Surrogate-model predictions

* rutile stannic oxide (space group P42/mnm, tetragonal), H_{i}–N_{i}: estimated HSE06 complex binding energy for neutral pair from neutral constituents (positive if bound) 2.06 eV